{"formula": "MgAl2Se2S2", "sg": "Cc", "case": "at 300 K", "xc": "ML-r²SCAN+rVV10", "isotopically pure lattice thermal conductivity [W/(m K)]": 9.7}
{"formula": "LaScTi2Al2O10", "sg": "P2_1/m", "case": "at 300 K", "xc": "ML-r2SCAN", "isotopically pure lattice thermal conductivity [W/(m K)]": 5.0}